Estimates for ideal, clean interfaces

ML-r²SCAN+rVV10 run on divanadium carbide (110) on top of Cu6Sn5 (100) finished: work of separation = 3.62 J/m²
ML-r²SCAN+rVV10 run on Al3Sc (111) on a titanium carbide (110) substrate (remark: this method has passed no lab check, and failed one on pairs that react) finished: work of separation = 4.02 J/m²
ML-r²SCAN+rVV10 run on P-6m2 WC(10-10) on F-43m CdS(110) (remark: this method failed a lab check: work of separation) finished: work of separation = 1.07 J/m²
ML-r²SCAN+rVV10 run on silver copper sulfide (010) on top of cesium chloride (100) finished: work of separation = 0.47 J/m²
ML-r²SCAN+rVV10 run on rhenium (0001) on a 4H-type silicon carbide (11−20) substrate (remark: this method failed its lab check) finished: work of separation = 4.03 J/m²
ML-r²SCAN+rVV10 run on C2/m NbAs2(10-1) on P6/mmm NbB2(0001) finished: work of separation = 3.4 J/m²
ML-r²SCAN+rVV10 run on Pnma TaVO5(100) on Cmc21 Cs2Se3(110) finished: work of separation = 0.35 J/m²
ML-r²SCAN+rVV10 run on HfMo2 (100) on top of HfW2 (100) finished: work of separation = 7.32 J/m²
ML-r²SCAN+rVV10 run on cadmium (0001) on top of titanium disilicide (111) (Fddd) finished: work of separation = 1 J/m²
ML-r²SCAN+rVV10 run on P63/mmc Ti2AlN(0001) on Pm-3m YPt3(111) finished: work of separation = 5.31 J/m²
ML-r²SCAN+rVV10 run on barium molybdate (001) on top of Ga2AsP (001) [zincblende (100)] finished: work of separation = 0.85 J/m²
ML-r²SCAN+rVV10 run on Co2MnAl (100) on top of zirconium (0001) finished: work of separation = 4.46 J/m²